Machine-learning estimates, not calculations

A15 Cr3Si(110) covered by face-centered cubic Ni(100) by estimated r2SCAN+rVV10 → work of separation (WoS) 4.87 J/m2
Pm-3n Nb3Sn(100) on P6/mmm YSi2(10-11) by estimated r2SCAN+rVV10 → work of separation (WoS) 3.07 J/m2
cubic BaF2(110) covered by orthorhombic Rh2S3(100) by estimated r2SCAN+rVV10 → work of separation (WoS) 0.45 J/m2
Pm-3m NdCd(111) on P4/mmm FePt(101) by estimated r2SCAN+rVV10 → work of separation (WoS) 3.23 J/m2